orthorhombic SrAu2GeSe4 (I222, orthorhombic) by ML-r²SCAN, without spin-orbit coupling, over all directions => electron effective mass 0.41 m_e
monoclinic Na2HfS3 (C2/m, monoclinic), S antisite on the Na site (S_Na), in the growth limit that most favours this defect by ML-r²SCAN with HSE06 band edges (remark: further charges may be stable) => formation energy with Fermi level in mid gap 1.39 eV
monoclinic ZrGe7O16 (P2/m, monoclinic) by ML-DFT (r2SCAN) => shear modulus 138 GPa
orthorhombic C6H12Cl2SSe2 (Cmc21, orthorhombic) by ML-hybrid DFT (HSE06) => electronic permittivity 3.18
amorphous 72.6SiO2–14.6La2O3–7Al2O3–5.7Y2O3 (mol%) by ML-DFT (r2SCAN) (remark: a learned potential made the glass) => formation energy -3.22 eV/atom
ScB2 contact on InAlAs2(001) by ML-DFT (r2SCAN) => interface energy 0.95 J/m²
monoclinic Al3Te5 (P21/c, monoclinic) by ML-DFT (r2SCAN) => shear modulus 10.3 GPa
hexagonal BaCoO3 (P63/mmc, hexagonal), O diffusion via vacancies, ion charge: -2, path: the easiest by ML-r²SCAN+U on a learned potential's paths => migration barrier 1.30 eV
orthorhombic Ca23MgSn4O32 (Cmmm, orthorhombic), (001)-oriented surface by ML-DFT (r2SCAN) => surface energy 0.79 J/m2
orthorhombic SrY8MgNi2B8O28 (Amm2, orthorhombic) by ML-hybrid DFT (HSE06) => electronic permittivity 3.38
cubic Cu3Co (Fm-3m, cubic), Cu_i diffusion, path: the easiest by ML-r²SCAN on a learned potential's paths => migration barrier 0.07 eV
tetragonal Sr2SeF2 (I4/mmm, tetragonal), F antisite on the Se site (F_Se) by ML-r²SCAN with HSE06 band edges (remark: further charges may be stable) => transition level above valence band (+1/0) 2.89 eV
AlRu on a-Al2O3, interfacial oxygen 2 nm⁻² by ML-DFT (r2SCAN) (remark: a learned potential made the glass) => unrelaxed work of separation 2.33 J/m²
monoclinic Cs2CrAg2WO8 (C2, monoclinic) by ML-DFT (r2SCAN) => mean linear thermal expansion at 300 K 19.2 ppm/K
triclinic Ce3Tl3InMo3F27 (P-1, triclinic) by ML-DFT (r2SCAN) (remark: without LO-TO splitting) => highest zone-center phonon 608 cm-1
Nb3Hf on a-ZrO2 by ML-DFT (r2SCAN) (remark: a learned potential made the glass) => unrelaxed work of separation 3.68 J/m²
cubic PtGe2 (Fm-3m, cubic), (111)-oriented surface by ML-RPBE => adsorption energy of CO by RPBE -0.15 eV
Nb (Im-3m), dilute Al solute by ML-DFT (r2SCAN) => heat of solution from its element -0.75 eV
cubic TlBiP2Se6 (I213, cubic), (211)-oriented surface, from the bulk band edges by ML-DFT (r2SCAN) => ionization potential 5.89 eV
TiAl(101)/Si-terminated X1 oxyorthosilicate-structured La2SiO5(010) interface by ML-r²SCAN+rVV10 with HSE06 band edges => electron barrier 1.58 eV
WSc on a-ZrO2, interfacial oxygen 4.5 nm⁻² by ML-DFT (r2SCAN) (remark: a learned potential made the glass) => unrelaxed work of separation 4.30 J/m²
TaGe2 on In2AsP(001) by ML-DFT (r2SCAN) => interface energy 1.10 J/m²
CaCu2O2 (Pnma), neutral O vacancy, O-rich by ML-DFT (r2SCAN) => formation energy 3.96 eV
orthorhombic CaSnO3, La at the Ca position (La_Ca) by ML-r²SCAN with HSE06 band edges (remark: further charges may be stable) => transition level above valence band (+1/0) 4.16 eV